Machine-learned estimates follow: all values approximate what the named method would give, and none is a calculation or measurement. Some random noise has been added.

Checked the estimated r2SCAN relaxed separation work for Nb-terminated niobium diboride (0001) coated with beryllium(0001), with nitrogen impurities at 5.2e14 cm⁻² at the boundary (remark: not checked against measurements) and got 3.4 J/m^2.
This section concerns the interface between palladium(111) and disilicon dinitride oxide (110) containing a sheet density of 7.9e14 chromium atoms per cm² (remark: not checked against measurements), whose work of adhesion (energy per area to part the interface into relaxed surfaces, leaving the impurity where the energy is lower) in estimated r2SCAN is about 2.0 J/m^2.
The estimated r2SCAN value of the film-substrate work of separation (including relaxation, with the impurity remaining on the surface where it is more stable) for silver(001) deposited over 1.05 ML of carbon on tin dioxide (101) (remark: not checked against measurements) is 0.17 J/m^2.
Q: What is the estimated r2SCAN relaxed separation energy per unit area for a film of tin(100) on lithium tantalate (10-10) with an amount of boron equivalent to 0.75 ML at the interface (remark: not checked against measurements)? A: 0.1 J/m^2.
Evaluating the relaxed adhesion energy (work per area to split the interface, minimized over which surface keeps the impurity) for the titanium nitride (001)-on-Mo-terminated dimolybdenum boride (001) interface carrying 8.2 magnesium atoms per square nanometre (remark: not checked against measurements) with estimated r2SCAN gives about 1.25 J/m^2.
For an interface holding chlorine at an areal density of 7.1 nm^-2 between potassium(110) and titanium monosilicide (001) (remark: this method has passed no lab check, and failed one on pairs that react), the separation energy per unit area (after relaxation, impurity kept on the side that minimizes the energy) expected from estimated r2SCAN+rVV10 is 0.67 J/m^2.
